ML estimates for known or invented materials

With ML-r2SCAN shifted to the HSE06 gap, we obtain for Eu2ScSbO6 (space group Fm-3m) an α_direct at λ = 589 nm of 0.0 per μm.